However they are worded, all statements below give machine-learned estimates of the named method's results, not calculations or measurements. Some random noise has been added.

For an extra ruthenium atom between lattice sites at the interface of a-HfSiO4 on Si(001) (remark: an idealized interface; a learned potential made the glass), ML-estimated DFT-r2SCAN gives the minimum segregation energy (interface minus semiconductor interior, at the most favourable site) as about -0.17 eV.
The ML-estimated DFT-r2SCAN functional places the segregation energy (minimum dopant energy over interface sites minus its energy within the semiconductor) for the CaSi/Ge(001) interface with the niobium interstitial (remark: an idealized interface) at about -1.3 eV.
The value we adopt for the ML-estimated DFT-r2SCAN bulk-to-interface transfer energy (dopant energy at the best interface site minus that in the semiconductor) of the Nb3Pt/Si(001) interface with a single beryllium atom replacing Si (remark: an idealized interface) is -2.2 eV.
Our ML-estimated DFT-r2SCAN estimate of the best-site segregation energy (interface minus semiconductor interior) for the Al (fcc)/SiGe(001) interface with the H_i defect (remark: an idealized interface) is -1.0 eV.
The ML-estimated DFT-r2SCAN minimum segregation energy (interface minus semiconductor interior, at the most favourable site) for the Zr2Si (relaxed from COD 2310931)/Si(111) heterointerface hosting a single tungsten interstitial (remark: an idealized interface) is -2.5 eV.
Density functional theory with ML-estimated DFT-r2SCAN puts the segregation energy (final minus initial energy as the dopant leaves the semiconductor interior for the best interface site) for the aluminum-on-Si substitution at the interface of TiIr on Si(001) (remark: an idealized interface) at about -1.2 eV.
In ML-estimated DFT-r2SCAN, the minimum segregation energy (interface minus semiconductor interior, at the most favourable site) associated with an interstitial ruthenium atom placed at the Nb3Ge (A15)-on-Si(001) interface (remark: an idealized interface) is -3.10 eV.
